# A fitted model's guesses for real and hypothetical materials (not simulated directly)

## B6Cd4O12Se (I-43m, No. 217)
ML-r2SCAN results
isotopically pure average lattice thermal conductivity at 300 K (r2SCAN, BTE): 8.7 W/m·K

## ZnNiF5 (C2/c)
ML-r²SCAN+U results
average electron effective mass: 2.55 m_e

## cubic Ir (111) grown on monoclinic V2O5 (001)
ML-r²SCAN+rVV10 results
remark: this method failed a lab check
work of separation per unit area: 0.95 J/m^2

## Ca3O9Ru2 (P-1, No. 2)
ML-r²SCAN+U results
remark: without LO-TO splitting
maximum zone-center phonon frequency (no LO-TO splitting): 829 cm-1

## B2Ba2BrCs3O6 (P-1, No. 2), (0 1 1) slab
ML-r2SCAN results
surface formation energy: 0.33 J/m^2

## YCaZn2Zr2 (P-3m1)
ML-r2SCAN results
plasma frequency: 2.57 eV

## InS6Sc3 (C2, No. 5)
ML-r²SCANh results
formation energy from the elements: -1.85 eV atom⁻¹

## Bi25O30PSe10 (I4/m, No. 87)
ML-r2SCAN results
hole effective mass: 2.18 m_e

## SrNiO3 (C2/m)
ML-r2SCAN results
remark: without LO-TO splitting
maximum zone-center phonon frequency (no LO-TO splitting): 702 cm-1

## CaCu3O12Sn4 (Im-3, No. 204)
ML-r²SCAN and HSE06 results
electronic part of the relative permittivity (εel): 4.25

## ordered Sr1.5Ca1.5CdHgSe2.5S2.5 (P3m1, No. 156)
ML-r2SCAN results
r2SCAN-calculated ε_inf: 6.00

## TiAl (101) coating on Mg-terminated MgB2 (0001)
ML-r²SCAN+rVV10 results
remark: this method failed a lab check
interface separation energy: 2.57 J/m^2